Provenance: each value below was estimated by a machine-learned model emulating the named method, and none was calculated or measured. Some random noise has been added.

The segregation energy (negative when the best interface site is more stable than a site inside the semiconductor) for the PdIn/SiGe(001) interface with a single tellurium atom replacing Si (remark: an idealized interface), according to ML-estimated r²SCAN, is -1.8 eV.
ML-estimated r²SCAN predicts the segregation energy (final minus initial energy as the dopant leaves the semiconductor interior for the best interface site) for the Sr (fcc)/Ge(001) interface with hydrogen at an interstitial site (remark: an idealized interface) to be -1.9 eV.
For interstitial zinc placed at the Ir₂Si-on-Si(111) interface (remark: an idealized interface), the minimum segregation energy (interface minus semiconductor interior, at the most favourable site) at the ML-estimated r²SCAN level of theory is -2.7 eV.
Modelling platinum at an interstitial site at the plane of contact between NiGa and Si(001) (remark: an idealized interface) with ML-estimated r²SCAN, one finds that the best-site segregation energy (interface minus semiconductor interior) is -2.62 eV.
Within the ML-estimated r²SCAN approximation, the segregation energy (dopant energy at the best interface site minus that inside the semiconductor) for one sodium atom in an interstitial position at the interface of Au (fcc) on Si(111) (remark: an idealized interface) takes the value -2.84 eV.
If ML-estimated r²SCAN is used for the beryllium-on-Ge substitution in the interfacial region of Ti₂Pd/Ge(111) (remark: an idealized interface), the resulting segregation energy per atom (most stable interface position minus a position inside the semiconductor) is -0.4 eV.
Our ML-estimated r²SCAN estimate of the interfacial segregation energy (energy at the preferred interface site, taking the semiconductor interior as zero) for an extra vanadium atom between lattice sites at the interface of ScB₁₂ on Si(001) (remark: an idealized interface) is -2.9 eV.
Note that the ML-estimated r²SCAN interface segregation energy for the beryllium-on-Si substitution at the interface that Si(110) forms with V (remark: an idealized interface) is -2.1 eV.
For the segregation energy per atom (most stable interface position minus a position inside the semiconductor) of the NiSi₂ (fluorite type)/Ge(111) interface with the S_i defect (remark: an idealized interface), ML-estimated r²SCAN yields -0.9 eV.
ML-estimated r²SCAN | an extra lithium atom between lattice sites at the interface of SiGe(001) with an overlayer of HfSi₂ (C49) (remark: an idealized interface) | interfacial dopant segregation energy | about -0.63 eV
In this work, the segregation energy per dopant atom for a single carbon interstitial at the interface of Si(111) with an overlayer of TiAl (remark: an idealized interface) at the ML-estimated r²SCAN level is -2.0 eV.
